# Learned estimates of DFT results for possibly hypothetical materials

With ML-DFT-r2SCAN, we obtain for the Te–Hf exchange defect in Hf3Te [I-4] (charge: 0) an antisite pair formation energy (nearby sites) of 2.32 eV.
With ML-DFT-r2SCAN, we obtain for the C–Zr exchange defect in ZnZr2C [R-3m] (charge: 0) an antisite pair formation energy (nearby sites) of 8.82 eV.